# Output of a DFT surrogate

crystal & symmetry & system & functional & percentage of κ_lat carried by phonon coherences \\
\hline
Hf2PON & P3m1, no. 156 & at T = 300 K & ML-DFT-r2SCAN & 0.8 \\
SrCa2H6 & Pnnm, no. 58 & at T = 300 K & ML-DFT-r2SCAN & 4.3 \\
ordered Mo0.4W0.6O3 & Pmm2, no. 25 & at T = 300 K & ML-DFT-r2SCAN & 13.8 \\
NiP2O6 & C2/c, no. 15 & at T = 300 K & ML-r2SCAN+U & 6.1 \\
BaIrCl6 & C2/c & at 300 K & ML-r2SCAN+rVV10 & 13.0 \\
FrMnP & P4/nmm & at 300 K & ML-r2SCAN+rVV10 & 0.9 \\
LaZnScS4 & Imma, no. 74 & at T = 300 K & ML-DFT-r2SCAN & 7.6 \\
C12H8Br2O & P1, no. 1 & at T = 300 K & ML-DFT-r2SCAN & 15.8 \\
CaBi2O4 & Pbam & at 300 K & ML-DFT-r2SCAN & 10.4 \\
ZrNb4O8 & P-6m2, no. 187 & at T = 300 K & ML-DFT-r2SCAN & 0.8 \\
Sc(InO)2(PO4)2 & P-1, no. 2 & at T = 300 K & ML-r2SCAN+U & 13.3 \\
FrCoF3 & Pmmn, no. 59 & at T = 300 K & ML-r2SCAN+U & 13.3 \\
LaCoN3 & C2/m, no. 12 & at T = 300 K & ML-DFT-r2SCAN & 9.8 \\
InSnSeSO2 & P-1, no. 2 & at T = 300 K & ML-r2SCAN+rVV10 & 4.6 \\
Cs2NaBi5Te8S6 & P21 & at 300 K & ML-r2SCAN+rVV10 & 39.8 \\
AlSnAsSe & P3m1, no. 156 & at T = 300 K & ML-r2SCAN+rVV10 & 0.0 \\